{"compound": "GaAs0.9375P0.0625/In0.125Ga0.875P0.8125Sb0.1875 on GaAs(001)", "method": "ML-HSE06 + SOC", "remark": "this method failed a lab check", "valence-band offset (GaAs0.9375P0.0625 minus In0.125Ga0.875P0.8125Sb0.1875) [eV]": 0.03}
{"compound": "CdSe/MgSe0.75Te0.25 on GaSb(001)", "method": "ML-HSE06 + SOC", "remark": "this method failed a lab check", "valence-band offset (CdSe minus MgSe0.75Te0.25) [eV]": 0.23}
{"compound": "In0.375Al0.1875Ga0.4375Sb/AlSb heterojunction, pseudomorphic on AlSb(001)", "method": "ML-HSE06 + SOC", "remark": "this method failed a lab check", "valence-band offset (In0.375Al0.1875Ga0.4375Sb minus AlSb) [eV]": 0.47}
{"compound": "GaSb0.8125As0.1875/Cd0.875Mg0.125S0.8125Te0.1875 heterojunction, pseudomorphic on GaSb(001)", "method": "ML-HSE06 + SOC", "remark": "this method failed a lab check", "valence-band offset (GaAs0.1875Sb0.8125 minus Cd0.875Mg0.125S0.8125Te0.1875) [eV]": 1.41}
{"compound": "ZnO/In0.25Al0.125Ga0.625N on AlN(0001)", "method": "ML-HSE06 + SOC", "remark": "this method failed a lab check", "valence-band offset (ZnO minus In0.25Al0.125Ga0.625N) [eV]": -0.11}
{"compound": "In0.1875Al0.625Ga0.1875N/AlN on GaN(10−10)", "method": "ML-HSE06 + SOC", "remark": "this method failed a lab check", "valence-band offset (In0.1875Al0.625Ga0.1875N minus AlN) [eV]": 0.36}
{"compound": "In0.625Al0.375As0.6875Sb0.3125/AlAs heterojunction, pseudomorphic on AlSb(001)", "method": "ML-HSE06 + SOC", "remark": "this method failed a lab check", "valence-band offset (In0.625Al0.375As0.6875Sb0.3125 minus AlAs) [eV]": 0.29}
{"compound": "GaP0.625As0.375/In0.125Al0.875P0.625Sb0.375 heterojunction, pseudomorphic on GaAs0.4375P0.5625(001)", "method": "ML-HSE06 + SOC", "remark": "this method failed a lab check", "valence-band offset (GaAs0.375P0.625 minus In0.125Al0.875P0.625Sb0.375) [eV]": -0.49}
{"compound": "AlSb/Ga0.375Al0.625Sb heterojunction, pseudomorphic on Al0.0625Ga0.9375Sb(110)", "method": "ML-HSE06 + SOC", "remark": "this method failed a lab check", "valence-band offset (AlSb minus Al0.625Ga0.375Sb) [eV]": -0.16}
{"compound": "InP/Ga0.625Al0.375As heterojunction, pseudomorphic on Ge(110)", "method": "ML-HSE06 + SOC", "remark": "this method failed a lab check", "valence-band offset (InP minus Al0.375Ga0.625As) [eV]": -0.02}
{"compound": "Ga0.6875In0.3125As/In0.875Al0.0625Ga0.0625As heterojunction, pseudomorphic on AlAs0.3125Sb0.6875(001)", "method": "ML-HSE06 + SOC", "remark": "this method failed a lab check", "valence-band offset (In0.3125Ga0.6875As minus In0.875Al0.0625Ga0.0625As) [eV]": 0.18}
{"compound": "Ga0.0625In0.9375P/AlP0.125As0.875 heterojunction, pseudomorphic on Ge(110)", "method": "ML-HSE06 + SOC", "remark": "this method failed a lab check", "valence-band offset (In0.9375Ga0.0625P minus AlAs0.875P0.125) [eV]": 0.34}